Estimates, from a fitted model

Columns: ML-estimated highest optical phonon frequency [cm⁻¹]; ML-estimated Debye temperature θ_D [kelvin]; ML-estimated melting point [kelvins]; ML-estimated shear modulus [GPa]
CuFe0.99Ti0.01O2 is 685 420 1600 46.8
Cs2 In6 Mn1 N6 Rb1 is 586 250 1200 32.9
Mn4 S12 Sr1 Zn3 (space group Im-3, #204) is 393 320 1200 29.8
Cl1 F12 Sb1 is 1039 170 210 5.2
Al1 Ba1 F8 Na3 is 614 380 1100 26.3
F6 Rb2 Ti1 is 636 250 850 14.1
Cs1 Na3 O2 is 327 290 1000 17.5